Estimates, from a fitted model

Each compound, then its ML-estimated fundamental band gap [eV]
NaAuBr4O12: 2.84
AlAgBAs2HO9: 3.87
AgNaO3Pd: 1.25
MgCu2SnSe4: 1.18
LiBi3(BrO2)2: 2.96
Ca6Si4Se13S: 2.69
CuLu0.04In0.96Se2: 1.04
K4Zn0.98Mg0.02As2: 1.36
As2Ba2CuO8: 2.88
InGa(FeTe2)2: 0.72
Ba2YGdTe5: 1.29
Ni0.8Fe0.2O: 3.43
Tl2Zn3Te4: 1.39
K1.5Na0.5O: 3.21
Ti(PbO2)2: 2.96
VS1.4Se0.6: 0.56